According to ML-DFT-r2SCAN, Cs$_2$CdFeHg$_2$Pb$_3$ in P$\bar{1}$ (remark: without LO-TO splitting) has a maximum zone-center phonon frequency (no LO-TO splitting) of 195 1/cm. According to ML-r2SCAN+U, Nd$_2$CoMnO$_6$ in I4/mmm (remark: without LO-TO splitting) has a maximum zone-center phonon frequency (no LO-TO splitting) of 674 1/cm. According to ML-DFT-r2SCAN, Rb$_3$YbF$_6$ in P2$_1$/c (remark: without LO-TO splitting) has a maximum zone-center phonon frequency (no LO-TO splitting) of 449 1/cm. According to ML-r2SCAN+rVV10, Cd2AgAlS4 in P-3 (remark: without LO-TO splitting) has a maximum zone-center phonon frequency (no LO-TO splitting) of 458 1/cm. At the ML-r2SCAN+U level, Mg$_3$UV$_4$O$_{13}$ in P2/c (remark: without LO-TO splitting) shows a maximum zone-center phonon frequency (no LO-TO splitting) of 775 1/cm. At the ML-r2SCAN+rVV10 level, PrScS3 in Pnma (remark: without LO-TO splitting) shows a maximum zone-center phonon frequency (no LO-TO splitting) of 369 1/cm. At the ML-DFT-r2SCAN level, Sr$_2$MgAs$_2$ in Cmc2$_1$ (remark: without LO-TO splitting) shows a maximum zone-center phonon frequency (no LO-TO splitting) of 272 1/cm. At the ML-DFT-HSE06 level, FeInTeO6 in P321 (remark: without LO-TO splitting) shows a maximum zone-center phonon frequency (no LO-TO splitting) of 769 1/cm. At the ML-DFT-r2SCAN level, hafnium trialuminide (HfAl$_3$) in P6$_3$/mmc (remark: without LO-TO splitting) shows a maximum zone-center phonon frequency (no LO-TO splitting) of 357 1/cm. According to ML-DFT-r2SCAN, AcAsO$_3$ in P2$_1$/c (remark: without LO-TO splitting) has a maximum zone-center phonon frequency (no LO-TO splitting) of 752 1/cm. At the ML-r2SCAN+U level, Sr$_2$NpPuO$_6$ in P2$_1$/c (remark: without LO-TO splitting) shows a maximum zone-center phonon frequency (no LO-TO splitting) of 628 1/cm. According to ML-DFT-r2SCAN, Sc$_4$CuGa$_3$ in P3m1 (remark: without LO-TO splitting) has a maximum zone-center phonon frequency (no LO-TO splitting) of 264 1/cm.